Neither calculated nor measured, every value below is a machine-learned model's estimate of what the named method would find. Some random noise has been added.

The table lists the ML-predicted DFT-HSE06 binding energy (positive if they attract) (between neutral defects) for the boron-hydrogen pair (B_i–H_O) in theta-alumina as 1.3 eV.
According to ML-predicted DFT-HSE06, the E$_{bind}$ (neutral pair from neutral constituents, positive means attraction) for Bi on As's site next to Cu on B's site in cubic BAs (F-43m) equals 0.3 eV.
For Bi on Te's site next to N on Te's site in zinc-blende CdTe (F-43m), the binding energy for neutral pair from neutral constituents (> 0 is attractive) expected from ML-predicted DFT-HSE06 is 0.6 eV.
When gold replacing boron complexed with interstitial palladium in BN (F-43m) is treated with ML-predicted DFT-HSE06, the binding energy (positive if they attract) (between neutral defects) is about 5.2 eV.
